Rough figures, taken from calculations and perturbed at random

{"formula": "4H-SiC", "case": "phosphorus–phosphorus complex (P(Si)–P(Si))", "xc": "approximate HSE06", "pair binding energy (neutral pair from neutral constituents, positive if bound) [eV]": 0.14}